Properties predicted by machine learning:

With ML-r2SCAN+rVV10, we obtain for F-43m ZnS(110) on P63mc MoN(11-20) a shortest distance across of 2.00 Å. With ML-r2SCAN+rVV10, we obtain for δ-NbN(100) on top of orthorhombic LaOS(201) a shortest distance across of 2.00 Å. Calculations on P-3m1 PdTe2(0001) on Cmmm BiTi8O7(010) with ML-r2SCAN+rVV10 yield a shortest distance across of 2.87 Å. With ML-r2SCAN+rVV10, we obtain for tetragonal Sn(110) on top of tetragonal AgGaSe2(110) a shortest distance across of 2.70 Å. With ML-r2SCAN+rVV10, we obtain for α-Bi2Ti4O11(100) on top of tetragonal K2PdCl4(111), fit 2 a shortest distance across of 2.66 Å. With ML-r2SCAN+rVV10, we obtain for orthorhombic Ag2SiO3(001) on top of monoclinic Ta2O5(100) a shortest distance across of 2.01 Å. Calculations on β-In2S3(001) on top of tetragonal Ca4As2O(001) with ML-r2SCAN+rVV10 yield a shortest distance across of 2.65 Å. Calculations on I-42d CuBS2(101) on F-43m LuNiSb(110) with ML-r2SCAN+rVV10 yield a shortest distance across of 2.24 Å. Calculations on orthorhombic Ir2Si(001) on top of cubic PtSn2(111) with ML-r2SCAN+rVV10 yield a shortest distance across of 2.54 Å. Calculations on P-3m1 MgBr2(0001) on Fm-3m NaF(100) with ML-r2SCAN+rVV10 yield a shortest distance across of 3.23 Å. Calculations on orthorhombic YGe(001) on top of cubic CoAl2O4(100) with ML-r2SCAN+rVV10 yield a shortest distance across of 2.07 Å. Calculations on orthorhombic YAlO3(110) on top of orthorhombic AlO2H(100) with ML-r2SCAN+rVV10 yield a shortest distance across of 1.73 Å.